Neural-network predictions for real and hypothetical materials (not first-principles results)

Q: What does ML-r²SCAN+rVV10 give for a-Al2O3-In2O3-GeO2 (molar ratio 36:24:40) (remark: a learned potential made the glass)?
A: The E_form is -2.4 eV/atom.

Q: What does ML-DFT-r2SCAN give for amorphous Fe54Bi29Sn17 alloy (remark: a learned potential made the glass)?
A: The E_form is 0.3 eV/atom.

Task: estimate the ML-r²SCAN+rVV10 result for a-In2O3-WO3-SnO2-Ga2O3 (molar ratio 40.6:27.1:22.6:9.8) (remark: a learned potential made the glass).
Answer: E_form -1.9 eV/atom

Q: What does ML-r²SCAN+rVV10 give for a-SnO2-La2O3-ZnO (molar ratio 56.4:28.2:15.4) (remark: a learned potential made the glass)?
A: The E_form is -2.6 eV/atom.